Predictions of a model fitted to DFT for possibly hypothetical materials:

With ML-DFT-r2SCAN, we obtain for hexagonal CdSe (P6$_{3}$mc, hexagonal) (300 K) a median free path of the heat carriers of 82 nm. Calculations on LiGaSe2 (P-4m2) with ML-r2SCAN+rVV10 shifted to the HSE06 gap yield a predicted offset of the absorption onset above the band gap of 0.07 eV.